ML estimates for real and hypothetical materials

ZrBaRb3Cs3F16 in R3m
functional: ML-r²SCAN
formation energy: -3.0 eV/atom

N6H4Se2 in C2
functional: ML-r²SCAN+rVV10
formation energy: 0.1 eV/atom